Surrogate-model predictions

We ran ML-estimated HSE06 on a complex of a Nb atom occupying a Hf site and a Cu atom at an interstitial site in baddeleyite-type HfO2 (remark: shallow levels aren't counted) and found that its CBM-referenced depth of ε(+1/0) is 1.6 eV. When the 0 state of mobile interstitial Cu in HfSiO4 (I41/amd) (zircon-type) is calculated with ML-estimated r2SCAN, the rate-limiting migration barrier is 0.18 eV. We ran ML-estimated HSE06 on O substituting for S in the first coordination shell of Cl at a site normally held by S in bulk 2H-MoS2 and found that its charge-neutral pair binding energy is 0.17 eV. We ran estimated HSE06 on the Be_Al-H_i complex in α-Al2O3 (remark: shallow levels aren't counted) and found that its +1/0 level relative to the VBM is 0.63 eV. We ran ML-predicted HSE06 on the nearest-neighbour pair of In on the Al sublattice and Ta on the Al sublattice in wurtzite AlN and found that its binding energy (positive if they attract) (In_Al(0) + Ta_Al(+2) → In_Al–Ta_Al(+2)) is -0.01 eV. When S substituting for O and the Sn_In substitutional defect on neighbouring sites in cubic In2O3 is calculated with surrogate HSE06, the binding energy (positive if they attract) (Fermi level at mid-gap) is -0.5 eV. We ran estimated HSE06 on a nearest-neighbor pair of interstitial O and Y in place of one Ga atom in wurtzite GaN and found that its binding energy (attraction positive) for Y_Ga(0) + O_i(-2) → Y_Ga–O_i(-2) is 0.87 eV. When Be in place of one Ga atom beside Ba replacing a Ga atom in cubic GaAs is calculated with ML-estimated HSE06, the neutral complex dissociation energy is 0.91 eV.